Output of a DFT surrogate for known or invented materials (not simulated directly).

We ran ML-r2SCAN+rVV10 on CsTlCdSe2 (C2/m) (remark: without LO-TO splitting) and found that its highest zone-center phonon frequency is 181 cm-1. When a Ta(110) coating on TaSi$_2$(10$\bar{1}$1) is calculated with ML-r2SCAN+rVV10 (remark: this method failed a lab check), the work of separation is 4.3 J/m². When the (11-1) surface of SrMgHf2S6 (C2/m) (from the bulk band edges) is calculated with ML-r2SCAN, the ionization energy is 6.2 eV. When NpCO$_4$ (Pmn2$_1$) is calculated with ML-r2SCAN, quasi-harmonic to first order, the mean linear thermal expansion at 300 K by r2SCAN is 6 10⁻⁶/K.